A fitted model's guesses for possibly hypothetical materials (not calculations).

| compound | space group | theory | elastic stiffness constant C12 [GPa] |
|---|---|---|---|
| ruthenium(III) bromide (RuBr3) | C2/m | ML-r2SCAN+rVV10 | 18 |
| Ca4AuGa3 | Pmm2 | ML-r²SCAN | 35 |
| ScHfPd2Al4 | Amm2 | ML-r²SCAN | 113 |
| MnCu2Pt7Au14 | I-42m | ML-r²SCAN | 161 |
| TiNbAl | P63/mmc | ML-r²SCAN | 103 |
| Sn3W(VO4)6 | R3 | ML-r²SCAN | 16 |
| Mg2PdBi | Pmma | ML-r²SCAN | 47 |
| Y2AuAs | Cmcm | ML-r2SCAN+rVV10 | 40 |
| Mg2Cr4GaSn | R-3m | ML-r²SCAN | 43 |
| Au6PtZn2 | I-42m | ML-r²SCAN | 139 |
| CrRh3Ga2 | Cmmm | ML-r²SCAN | 117 |
| Co3Ag8B4 | Amm2 | ML-r²SCAN | 94 |
| KLi7Zn4S8 | I-42m | ML-r²SCAN | 29 |
| CsBiSiS4 | P2_1/c | ML-r2SCAN+rVV10 | 11 |
| KNaHfF6 | P-31c | ML-r²SCAN | 30 |
| BaNi(CO3)2 | R-3 | ML-r2SCAN+U | 81 |
| V3Mo3Al2 | P63/mcm | ML-r²SCAN | 135 |
| SnMo2Se4S2 | Cc | ML-r2SCAN+rVV10 | 28 |
| CsPuNbBr3Cl5 | F-43m | ML-r2SCAN+rVV10 | 13 |
| Ta4Zn3Hg2Mo9 | R3 | ML-r²SCAN | 144 |
| ZrPtB4 | Pbam | ML-r²SCAN | 165 |
| Ir2WI | P4/mmm | ML-r²SCAN | 76 |
| BeMn3O7 | P-1 | ML-r2SCAN+U | 113 |
| Sr3Ti6Ga6Sn2Rh9 | P4/nmm | ML-r²SCAN | 72 |
| YPd2Zn3 | P6/mmm | ML-r²SCAN | 88 |
| ZrNbWN5 | P4/mmm | ML-r²SCAN | 151 |
| SiAl3 | I4/mmm | ML-r²SCAN | 73 |
| ZrTi3Zn4 | Pmmm | ML-r²SCAN | 101 |
| La5CrHf3 | P-62m | ML-r²SCAN | 30 |
| Sr4Ca3Ho2 | C2/m | ML-r²SCAN | 11 |
| ZrSc7TeAs7 | P-31c | ML-r²SCAN | 45 |
| C11H11CaNO7 | P-1 | ML-r2SCAN+rVV10 | 16 |